ML-r2SCAN+rVV10 gives amorphous Mo89Te11 oxide (remark: a learned potential made the glass) a density of 4.8 g/cm³.
ML-r2SCAN+rVV10 predicts that non-crystalline 73.9In2O3–15.7SnO2–10.4ZnO (mol%) (remark: a learned potential made the glass) has a density of 6.8 g/cm³.
ML-r2SCAN+rVV10 predicts that non-crystalline 29.4La2O3–24.6Ta2O5–41.3HfO2–4.8Al2O3 (mol%) (remark: a learned potential made the glass) has a density of 7.5 g/cm³.
ML-r2SCAN meta-GGA predicts that non-crystalline W58B35N5Ta2 (remark: a learned potential made the glass) has a density of 15.7 g/cm³.
ML-r2SCAN+rVV10 predicts that non-crystalline 80.4BaO–8.7In2O3–10.9SiO2 (mol%) (remark: a learned potential made the glass) has a density of 5.5 g/cm³.
ML-r2SCAN+rVV10 predicts that amorphous Se81Ge19 oxide (remark: a learned potential made the glass) has a density of 4.1 g/cm³.
ML-r2SCAN+rVV10 predicts that amorphous Zn56Ga34Ni10 oxide (remark: a learned potential made the glass) has a density of 5.4 g/cm³.
ML-r2SCAN meta-GGA predicts that non-crystalline Ni59W21N9Co11 (remark: a learned potential made the glass) has a density of 11.8 g/cm³.
ML-r2SCAN+rVV10 gives non-crystalline 77.3ZrO2–22.7La2O3 (mol%) (remark: a learned potential made the glass) a density of 5.8 g/cm³.
ML-r2SCAN+rVV10 gives non-crystalline 79.5SiO2–14.5B2O3–6Al2O3 (mol%) (remark: a learned potential made the glass) a density of 2.1 g/cm³.
ML-r2SCAN+rVV10 gives non-crystalline Si25Ge19Se56 (remark: a learned potential made the glass) a density of 3.8 g/cm³.
ML-r2SCAN+rVV10 predicts that amorphous Al60Ti22Ba18 oxide (remark: a learned potential made the glass) has a density of 3.7 g/cm³.
ML-r2SCAN+rVV10 gives amorphous Al47Mo39Hf14 oxide (remark: a learned potential made the glass) a density of 5.0 g/cm³.
ML-r2SCAN+rVV10 gives amorphous Ga74Ba14Zr12 oxynitride with 16% N (remark: a learned potential made the glass) a density of 5.2 g/cm³.
ML-r2SCAN+rVV10 gives non-crystalline Ga51Se49 (remark: a learned potential made the glass) a density of 4.8 g/cm³.
ML-r2SCAN+rVV10 gives non-crystalline Ge55Se35Nb10 (remark: a learned potential made the glass) a density of 5.0 g/cm³.
ML-r2SCAN+rVV10 gives non-crystalline 86ZnO–14SiO2 (mol%) (remark: a learned potential made the glass) a density of 5.0 g/cm³.
ML-r2SCAN+rVV10 gives amorphous Y34Lu22Zr23La21 oxide (remark: a learned potential made the glass) a density of 6.3 g/cm³.
ML-r2SCAN meta-GGA gives a-Fe64P8B16Si12 (remark: a learned potential made the glass) a density of 6.7 g/cm³.
ML-r2SCAN+rVV10 predicts that non-crystalline Sr0.62Si0.38O1.127N0.168 (remark: a learned potential made the glass) has a density of 4.0 g/cm³.
ML-r2SCAN+rVV10 predicts that amorphous Al56Bi18Ti14B12 oxynitride with 28% N (remark: a learned potential made the glass) has a density of 4.5 g/cm³.
ML-r2SCAN+rVV10 gives non-crystalline 71GeO2–21TiO2–8MgO (mol%) (remark: a learned potential made the glass) a density of 3.8 g/cm³.
ML-r2SCAN+rVV10 gives amorphous Hf78Ti22 oxide (remark: a learned potential made the glass) a density of 8.4 g/cm³.
ML-r2SCAN+rVV10 predicts that non-crystalline Hf0.54Ga0.46O0.885N0.59 (remark: a learned potential made the glass) has a density of 8.0 g/cm³.